Surrogate-model predictions

Within estimated HSE06, the Al_Zn-Mn_Zn complex in wurtzite ZnO is found to have a binding energy at E_F = mid-gap of 0.08 eV.
Within estimated HSE06, a nearest-neighbor pair of lanthanum replacing an yttrium atom and substitutional carbon on the yttrium sublattice in cubic Y2O3 (space group Ia-3) is found to have a binding energy for E_F pinned at mid-gap of 0.52 eV.
Sb at a site normally held by Si as a nearest neighbour of a single Na interstitial in silicon was studied in surrogate HSE06, where its binding energy of the complex formed via Sb_Si(+1) + Na_i(+1) → Sb_Si–Na_i(+2) equals -0.39 eV.
Cd on La's site next to Si on La's site in hexagonal La2O3 was studied in estimated HSE06, where its association energy for Cd_La(0) + Si_La(+1) → Cd_La–Si_La(+1) equals 0.44 eV.
An empty N lattice site paired with In occupying one Ga site at nearest-neighbour distance in wurtzite GaN (space group P63mc) was studied in estimated HSE06, where its binding energy (attraction positive) for In_Ga(0) + v_N(-1) → In_Ga–v_N(-1) equals 0.75 eV.
Within estimated HSE06, In on Si's site next to Sn on Si's site in orthorhombic Si2N2O is found to have a binding energy of the -3 complex of -1.02 eV.
Within ML-estimated HSE06, substitutional Ag on the Al sublattice paired with Ge in place of one Al atom in α-Al2O3 (space group R-3c) is found to have a binding energy when E_F lies at the conduction band's bottom of -1.12 eV.
Within ML-estimated HSE06, the V_B-Cl_i pair in c-BN is found to have a binding energy associated with v_B(-2) + Cl_i(+1) → v_B–Cl_i(-1) of 5.97 eV.